Surrogate-model predictions

1. B2 PrHg (110) on a cubic Laves phase HfMo2 (111) substrate: surrogate r2SCAN+rVV10 work of separation 3.1 J/m2
2. hexagonal MoP (10-10) on an orthorhombic Sr2Si (010) substrate: surrogate r2SCAN+rVV10 (remark: this method failed a lab check: work of separation) work of separation 2.1 J/m2
3. monoclinic MoO2 (010) on an orthorhombic As2SO6 (001) substrate: surrogate r2SCAN+rVV10 (remark: this method failed a lab check: work of separation) work of separation 0.5 J/m2
4. orthorhombic Ni2Si (101) on a zircon-type NbBO4 (110) substrate: surrogate r2SCAN+rVV10 (remark: this method failed a lab check: work of separation) work of separation 1.5 J/m2
5. face-centered cubic Rh (111) on an orthorhombic KCuO2 (010) substrate: surrogate r2SCAN+rVV10 (remark: this method failed a lab check: work of separation) work of separation 0.4 J/m2
6. Co (0001)/PtSi (111) (MnP type): surrogate r2SCAN+rVV10 (remark: this method has passed no lab check, and failed one on pairs that react) work of separation 3.3 J/m2
7. hexagonal Cr2AlC (0001) on a rhombohedral Pt3Te4 (0001) substrate: surrogate r2SCAN+rVV10 work of separation 2.5 J/m2
8. Al(001) on ZnGa2O4(001) (spinel structure): surrogate r2SCAN+rVV10 (remark: this method failed a lab check: a work of adhesion's change between two substrates) work of separation 1.5 J/m2
9. Pm-3m Ni3Si(111) on F-43m NiMnSb(111): surrogate r2SCAN+rVV10 work of separation 3.6 J/m2
10. tetragonal SrGa4 (101) on a cubic Ni3Ge (111) substrate: surrogate r2SCAN+rVV10 work of separation 2.7 J/m2
11. P6/mmm LaCu2(10-10) on I4/mmm Cs2HgO2(101): surrogate r2SCAN+rVV10 (remark: this method failed a lab check: work of separation) work of separation 1.8 J/m2
12. pyrite CoS2 (100) on an orthorhombic Sb2S3 (101) substrate: surrogate r2SCAN+rVV10 (remark: this method failed a lab check: work of separation) work of separation 0.4 J/m2